crystal & space group & system & functional & remark & result \\
\hline
amorphous Al-Sb-Ge (15 at.% Sb and 8 at.% Ge, balance Al) & - & - & ML-r2SCAN+rVV10 & a learned potential made the glass & Young's modulus 71 GPa \\
Hf3Rh5 on α-Ga2O3(0001) & - & - & ML-r2SCAN with HSE06 band edges & this method failed a lab check & electron barrier 0.39 eV \\
Sb(0001) on Sr-ended SrHfO3(101) (orthorhombic perovskite structure) & - & - & ML-r2SCAN+rVV10 & this method failed a lab check & work of separation 0.37 J/m² \\
bilayer NbTe$_{2}$I$_{2}$ & - & - & ML-r2SCAN+rVV10 & this method failed a lab check & work of separation 0.238 J/m² \\
Na2MnNb2O5 & R3m & O migration by the vacancy mechanism, charge: -2, path: the easiest & ML-r2SCAN on a learned potential's paths & - & migration barrier 1.35 eV \\
Pb(111) bonded to NbN(001) & - & - & ML-r2SCAN+rVV10 & this method failed a lab check & work of separation 1.05 J/m² \\
Pb(111) bonded to KCl(001) & - & - & ML-r2SCAN+rVV10 & this method failed a lab check & work of separation 0.23 J/m² \\
monoclinic NaLa$_{5}$Te$_{8}$ & Pm & - & ML-r2SCAN meta-GGA & without LO-TO splitting & top optical phonon 164 cm⁻¹ \\
Ni2In3AlO8 & C2/m & - & ML-r2SCAN meta-GGA & - & static permittivity 10.3 \\
orthorhombic Ag$_{2}$FeSiTe$_{2}$Se$_{2}$ & Fmm2 & neutral Se vacancy ($\mathrm{V_{Se}}$), selenium-rich environment & ML-r2SCAN+rVV10 & - & defect formation energy 2.24 eV \\
Rh(111) bonded to Mo$_{2}$N(101) & - & - & ML-r2SCAN+rVV10 & this method failed a lab check & work of separation 4.04 J/m² \\
monoclinic Sn$_{4}$Zr$_{3}$TiO$_{12}$ & P2$_{1}$ & - & ML-HSE06 hybrid DFT & - & estimated band gap 3.07 eV \\